Note: every value here is a machine-learned estimate of the named method's result; none was calculated or measured. Some random noise has been added.

Question: For a complex of one Ru atom in place of a host Si atom and an interstitial Sc atom at nearest-neighbour separation in 3C-SiC, what is the neutral-pair binding energy in estimated HSE06? Answer: 4.2 eV.
Note on the B-on-Ge substitution at an interface site in the NiSi (MnP type)/Ge(001) stack (remark: an idealized interface): segregation energy (final minus initial energy as the dopant leaves the semiconductor interior for the best interface site) with estimated r2SCAN is -0.7 eV.
For the La5Si3/Ge(001) heterointerface hosting a single Ta interstitial (remark: an idealized interface), the segregation energy (negative when the best interface site is more stable than a site inside the semiconductor) expected from estimated r2SCAN is about -4.3 eV.
Our estimated HSE06 estimate of the complex binding energy (sum of the two neutral formation energies minus that of the neutral pair) for a single Zr interstitial with Al occupying one Si site as its nearest neighbour in Si is 1.7 eV.
The estimated HSE06 data give the neutral-state binding energy for the 1NN complex of an extra O atom between lattice sites with Br at a site normally held by O in polar orthorhombic HfO2 as about 2.5 eV.
According to estimated HSE06, the pair binding energy (energy of the isolated neutral defects minus that of the neutral pair) for the Li_Ge substitutional defect immediately neighbouring N occupying one Si site in SiGe, ordered as zinc blende (the real alloy is random) equals about 2.7 eV.
The estimated r2SCAN segregation energy (dopant energy at the best interface site minus that inside the semiconductor) for the B_i defect sitting between the amorphous Hf2La2O7 film and the Si(001) surface (remark: an idealized interface; a learned potential made the glass) is -2.32 eV.
The predicted minimum segregation energy (interface minus semiconductor interior, at the most favourable site) for Zr at an interstitial site at the TiC (rock salt)/Si(111) interface (remark: an idealized interface), using estimated r2SCAN, is about -2.09 eV.
Estimated binding energy (energy released when two neutral defects form a neutral pair) for a single Fe interstitial and one N atom in place of a host O atom in adjacent positions in the β-Ga2O3 lattice (estimated HSE06): 3.2 eV.
Note on Te substituting for Si located at the Si(110)/PdSi (MnP type) boundary (remark: an idealized interface): segregation energy with estimated r2SCAN is -2.49 eV.
Within estimated HSE06, the binding energy (neutral pair relative to its separate neutral parts, positive if bound) for CaF2 containing the Sb_F substitutional defect and the Hf interstitial as nearest neighbours comes to 4.9 eV.
Density functional theory with estimated HSE06 puts the trap binding energy (last interstitial only, all species neutral, positive if trapped) for the defect in Ge made by adding Co at an interstitial site to a complex of one vacancy and two Si on adjoining lattice sites at 4.3 eV.
